# Predictions of a model fitted to DFT for real and hypothetical materials

## Zn2P2O7 (C2/m), Cu on Zn's site
ML-hybrid DFT (HSE06) results
remark: further charges may be stable
transition level above valence band (0/-1): 3.75 eV

## monoclinic copper(II) tungstate (P2/c), Cr substituting for Cu (Cr_Cu)
ML-hybrid DFT (HSE06) results
remark: further charges may be stable
transition level above valence band (0/-1): 3.14 eV

## BaMg5As4 (P-3m1), B on As's site
ML-r²SCAN with HSE06 band edges results
remark: further charges may be stable
transition level above valence band (0/-1): 0.34 eV

## rhombohedral Tl2BaSe2 (R-3m), Ba antisite on the Se site (Ba_Se)
ML-DD-RSH-CAM results
remark: further charges may be stable
transition level above valence band (0/-1): 1.55 eV

## monoclinic CaGe2F10 (C2/c), F monovacancy (V_F)
ML-hybrid DFT (HSE06) results
remark: further charges may be stable
transition level above valence band (0/-1): 5.81 eV

## alumotantite (aluminium tantalate), interstitial Ta (Ta_i)
ML-r²SCAN with HSE06 band edges results
remark: further charges may be stable
transition level above valence band (0/-1): 4.33 eV

## tetragonal lanthanum oxide fluoride (P4/nmm), N substituting for O (N_O)
ML-r²SCAN with HSE06 band edges results
remark: further charges may be stable
transition level above valence band (0/-1): 2.20 eV

## HoAgSe2 (P212121), Nb on Ag's site
ML-DD-RSH-CAM results
remark: further charges may be stable; 4f levels left out
transition level above valence band (0/-1): 2.28 eV

## orthorhombic Na6Li4Ge5O15 (Pna21), Na antisite on the Ge site (Na_Ge)
ML-hybrid DFT (HSE06) results
remark: further charges may be stable
transition level above valence band (0/-1): 2.33 eV

## Te2SeO7 (Pmn21), interstitial H
ML-hybrid DFT (HSE06) results
remark: further charges may be stable
transition level above valence band (0/-1): 2.42 eV

## monoclinic barium hexaselenodiphosphate(IV) (P21/c), N substituting for Se (N_Se)
ML-hybrid DFT (HSE06) results
remark: further charges may be stable
transition level above valence band (0/-1): 0.86 eV

## Na4HfO4 (P-1), interstitial O
ML-r²SCAN with HSE06 band edges results
remark: further charges may be stable
transition level above valence band (0/-1): 2.47 eV

## rhombohedral RbTmO2 (R-3m), Mg substituting for Tm (Mg_Tm)
ML-r²SCAN with HSE06 band edges results
remark: further charges may be stable; 4f levels left out
transition level above valence band (0/-1): 1.18 eV

## monoclinic InTi3N5 (Cm), N antisite on the Ti site (N_Ti)
ML-hybrid DFT (HSE06) results
remark: further charges may be stable
transition level above valence band (0/-1): 1.18 eV

## tetragonal Li8N2Te (I41md), Si substituting for N (Si_N)
ML-r²SCAN with HSE06 band edges results
remark: further charges may be stable
transition level above valence band (0/-1): 2.11 eV

## Mg3Cd4HgSe8 (Fd-3m), Li on Mg's site
ML-DD-RSH-CAM results
remark: further charges may be stable
transition level above valence band (0/-1): 0.04 eV

## Sr2ZnS3 (Pnma), Fe on Zn's site
ML-r²SCAN with HSE06 band edges results
remark: further charges may be stable
transition level above valence band (0/-1): 2.85 eV

## monoclinic aluminium niobate (C2/m), Mg substituting for Nb (Mg_Nb)
ML-r²SCAN with HSE06 band edges results
remark: further charges may be stable
transition level above valence band (0/-1): 1.91 eV

## monoclinic CaMg2Cu2Os2O10 (C2), Mn substituting for Cu (Mn_Cu)
ML-r²SCAN with HSE06 band edges results
remark: further charges may be stable
transition level above valence band (0/-1): 1.83 eV

## monoclinic Ca2Ti3O8 (C2/m), Ga substituting for Ti (Ga_Ti)
ML-hybrid DFT (HSE06) results
remark: further charges may be stable
transition level above valence band (0/-1): 0.82 eV

## orthorhombic distrontium silicide (Pnma), Al substituting for Si (Al_Si)
ML-DD-RSH-CAM results
remark: further charges may be stable
transition level above valence band (0/-1): 0.53 eV

## SnSe2 (P42/nmc), Co on Sn's site
ML-DD-RSH-CAM results
remark: further charges may be stable
transition level above valence band (0/-1): 0.41 eV

## hexagonal aluminium phosphide (P63mc), C substituting for P (C_P)
ML-hybrid DFT (HSE06) results
remark: further charges may be stable
transition level above valence band (0/-1): 0.11 eV

## monoclinic MgSnSbP (Cc), Mg monovacancy (V_Mg)
ML-DD-RSH-CAM results
remark: further charges may be stable
transition level above valence band (0/-1): 0.43 eV